Estimated by a model fitted to DFT

According to ML-estimated hybrid DFT (HSE06), Se on As's site next to Si on As's site in zinc-blende GaAs [F-43m] has a binding energy (energy cost of separating the pair) for Fermi energy at the valence band edge of 0.28 eV.

At the ML-estimated hybrid DFT (HSE06) level, an arsenic dopant on a nitrogen site next to chromium at an interstitial site in wurtzite GaN [P6$_3$mc] (remark: shallow levels aren't counted) shows a donor level (0/+) above E$_v$ of 2.73 eV.

According to ML-predicted hybrid DFT (HSE06), a silicon dopant on a boron site next to a zirconium dopant on a boron site in c-BN has a binding energy (energy cost of separating the pair) for (Si$_\text{B}$–Zr$_\text{B}$)$^{••}$ formed from Si$_\text{B}^{•}$ + Zr$_\text{B}^{•}$ of -0.67 eV.

At the ML-predicted DFT (r2SCAN) level, vanadium migration by the interstitial mechanism in Y3Al5O12 [Ia-3d] (garnet, charge +3) shows a migration barrier of 1.16 eV.

According to estimated hybrid DFT (HSE06), a sodium dopant on a zinc site next to a zirconium dopant on an indium site in InGaZnO$_4$ [P2/m] (ordered alloy phase) has a binding energy (energy cost of separating the pair) for neutral defects of 3.01 eV.

According to ML-hybrid DFT (HSE06), W$_\text{i}$ migration in bixbyite Sc$_2$O$_3$ (q = +6) has a migration barrier of 2.34 eV.

At the surrogate hybrid DFT (HSE06) level, an aluminum dopant on a silicon site next to a silicon-on-oxygen antisite in alpha-quartz SiO$_2$ shows a binding energy (energy cost of separating the pair) for Fermi energy at mid-gap of 0.68 eV.

According to ML-estimated DFT (r2SCAN), V$_\text{C}$-mediated F$_\text{C}$ diffusion in diamond-cubic C (q = -1) has a migration barrier of 5.44 eV.

At the ML-estimated hybrid DFT (HSE06) level, a potassium dopant on an aluminum site next to a tantalum dopant on an aluminum site in alpha-Al$_2$O$_3$ [R$\bar{3}$c] shows a binding energy (energy cost of separating the pair) for (K$_\text{Al}$–Ta$_\text{Al}$)$^{••}$ formed from K$_\text{Al}^{×}$ + Ta$_\text{Al}^{••}$ of 0.82 eV.

According to ML-hybrid DFT (HSE06), V$_\text{O}$-mediated I$_\text{O}$ diffusion in tetragonal ZrO$_2$ (q = +3) has a migration barrier of 2.1 eV.

At the ML-hybrid DFT (HSE06) level, a lutetium dopant on a hafnium site next to a magnesium dopant on a silicon site in HfSiO$_4$ [I4$_1$/amd] shows a binding energy (energy cost of separating the pair) for Fermi energy at the conduction band edge of -0.77 eV.

According to estimated hybrid DFT (HSE06), a gallium dopant on a titanium site next to a lanthanum dopant on a titanium site in rutile TiO$_2$ has a binding energy (energy cost of separating the pair) for (Ga$_\text{Ti}$–La$_\text{Ti}$)′ formed from Ga$_\text{Ti}$′ + La$_\text{Ti}^{×}$ of 0.34 eV.